At the ML-r2SCAN level, a (0001) slab of trigonal Hf1 O6 Se1 V2 (No. 163) shows a r²SCAN adsorption energy of F of 0.7 eV.